Estimates for ideal, clean interfaces

{"compound": "orthorhombic CaZrO₃(010) with a cubic MgAl₂O₄(100) overlayer", "method": "ML-predicted r2SCAN+rVV10", "interfacial work of separation [J m-2]": 2.5}
{"compound": "tetragonal NbPd₃(112) with a hexagonal Ru(10-11) overlayer", "method": "ML-predicted r2SCAN+rVV10", "interfacial work of separation [J m-2]": 5.1}